Ti₅Au₄P₈ (Immm, orthorhombic) / ML-r2SCAN, quasi-harmonic to first order / average linear CTE at 300 K (r2SCAN): 13 ppm/K
TlPH₂Se₂ (C2/m, monoclinic) / ML-HSE06 / estimated energy gap: 2.2 eV
Cu2MnI4 (P-42m) / ML-r2SCAN+U+rVV10 / electron effective mass: 0.7 m_e
Ni₃Mo₅N₈ (P6₃/mmc, hexagonal) / ML-PBEsol / electron-phonon resistivity at 300 K: 44 μΩ cm